# Approximate values from a learned model for known or invented materials (not calculations)

[ML-r2SCAN meta-GGA] Mg3Zn2O4Cl2 in I4/mmm, (100) surface, from the bulk band edges: ionization energy = 5.7 eV
[ML-r2SCAN meta-GGA] β-Ga2O3(001) with a Ru2Si overlayer: interface energy = 1.7 J/m²
[ML-r2SCAN meta-GGA] amorphous Al38Fe38Si24 oxynitride with 50% N (remark: a learned potential made the glass): static dielectric constant = 11
[ML-r2SCAN meta-GGA] CoZr6N4 in Cmcm, (001) surface: work function = 3.3 eV
[ML-RPBE] (10-11) rhombohedral MoTaC2 surface in R-3m, No. 166: adsorption energy of N by RPBE = -0.6 eV
[ML-r2SCAN+rVV10 with HSE06 band edges] NdZn(110)/PbClF(001) (remark: this method failed a lab check; 4f levels left out): electron barrier = 0.5 eV
[ML-r2SCAN+rVV10] rhombohedral KScTe2 in R-3m, No. 166 (remark: without LO-TO splitting): highest zone-center phonon frequency = 234 cm-1
[ML-r2SCAN+rVV10] rhombohedral La8Ir3Te4Ba in R-3m, No. 166: formation energy = -1.3 eV/atom
[an ML model of a dielectric-dependent hybrid+SOC] PbSn0.5Ti0.5O3/BaHf0.25Ti0.75O3 interface (substrate: KTa0.25Nb0.75O3(001)) (remark: this method failed a lab check): hole barrier from the first layer into the second = 0.8 eV
[ML-r2SCAN+rVV10] (111) monoclinic C5H4O3 surface in P2_1/c, No. 14: ionization energy = 6.2 eV
[ML-r2SCAN meta-GGA] Se dissolved in Rh at 700 K: free energy of segregation to grain boundaries = -1.1 eV
[ML-r2SCAN meta-GGA] monoclinic ZrMnN2 in P2_1/c, No. 14 (remark: without LO-TO splitting): highest zone-center phonon frequency = 640 cm-1
[ML-r2SCAN+rVV10] InTaO4(110)/Ba3As2O8(01-12) stack (remark: this method failed a lab check): work of separation = 1.2 J/m²
[ML-r2SCAN+rVV10 with HSE06 band edges] orthorhombic Ag2SnTe2Se in Cmc2_1, No. 36, N incorporated on the Te sublattice, at the chemical potential limit most favorable to the defect (remark: further charges may be stable): formation energy with Fermi level in mid gap = 3.6 eV
[ML-HSE06 hybrid DFT] orthorhombic SrSnRh2O6 in Cmcm, No. 63: predicted band gap = 3.5 eV
[ML-r2SCAN meta-GGA] orthorhombic Ca4Ta2Be5Si4Ni5 in Amm2, No. 38: formation energy = -0.4 eV/atom
[ML-r2SCAN+rVV10 with HSE06 band edges] In(101) on LaGaO3(100) (orthorhombic perovskite structure): electron barrier = 1.7 eV
[an ML model of a dielectric-dependent hybrid+SOC] La0.5Y0.5InO3/LaScO3 on BaSnO3(001) (remark: this method failed a lab check): hole barrier from the first layer into the second = 0.1 eV
[ML-r2SCAN+rVV10] AlGaAg2Se4 in P312: hole mass = 0.9 m_e
[ML-r2SCAN+rVV10 with HSE06 band edges] orthorhombic AgGaS2 in Pmc2_1, No. 26, S-site vacancy, at the chemical potential limit most favorable to the defect (remark: further charges may be stable): formation energy with Fermi level in mid gap = 1.3 eV
[ML-r2SCAN+D3] a-Si25Te56Se19 (at.%) (remark: a learned potential made the glass): predicted gap without tail states = 1.4 eV
[ML-r2SCAN meta-GGA] Ca2(O2)F2 in Cmce, (100) surface: ionization energy = 5.6 eV
[ML-r2SCAN with hybrid band edges] a-SiO0.8N0.8/Ge (remark: a learned potential made the glass; this method failed a lab check): electron barrier = 3.5 eV
[ML-r2SCAN meta-GGA] tetragonal BaMn2Co4As4 in I4/mmm, No. 139, neutral Mn-site vacancy, Mn-rich conditions: formation energy = 0.7 eV